Compound, Space group, System, Theory, Surface energy [J/m2]
ZrPd2Ge (100), Fm-3m, -, ML-r²SCAN, 1.55
PtIr3La8Na4 (001), P-42m, -, ML-r²SCAN, 0.28
Ir2CoFe4NbMg (100), Pmm2, -, ML-r²SCAN, 2.17
AlBi2Se4Br (10-1), C2/m, -, ML-r2SCAN+rVV10, 0.30
TiTaP, Pnma, (001) surface, ML-r²SCAN, 2.43
W3SiB4 (111), Pmmm, -, ML-r²SCAN, 1.63
PtBaSb (10-10), P-6m2, -, ML-r²SCAN, 0.86
CaLiP (10-1), Pm, -, ML-r2SCAN+rVV10, 0.97
CuNi2Sc2 (100), C2/c, -, ML-r²SCAN, 1.61
W2Fe3Ba5O15 (10-1), C2/m, -, ML-r2SCAN+U, 0.94
C6H8N2NiO4S (021), Cmcm, -, ML-r²SCAN, 0.21
RaSb2O6 (11-22), P-31m, -, ML-r²SCAN, 0.91
TiY4Sb5 (100), Pmma, -, ML-r²SCAN, 0.70
Y8GaSnC6, P4/mmm, (102) surface, ML-PBEsol, 1.26
IrZr6Sb2 (10-10), P-62m, -, ML-r²SCAN, 1.54
Rh3Lu2Ge (10-11), R-3m, -, ML-r²SCAN, 1.78
Zn5Ni3Te2Se5, P-6m2, (11-22) surface, ML-r²SCAN, 0.46
Co2Re (331), Fd-3m, -, ML-r²SCAN, 2.99
V9W5Se24, Pm, (010) surface, ML-rev-vdW-DF2, 0.83
GaInPtCa2Sb3 (10-10), P-6m2, -, ML-r2SCAN+rVV10, 0.75
Al2ZnLa (101), Pnma, -, ML-r²SCAN, 1.11
RaB3LuSi3O13 (10-10), P63, -, ML-r²SCAN, 1.23
SnAgKTe2 (011), Pnma, -, ML-r2SCAN+rVV10, 0.33
NiCoCaB2 (001), I-4m2, -, ML-r2SCAN+rVV10, 1.59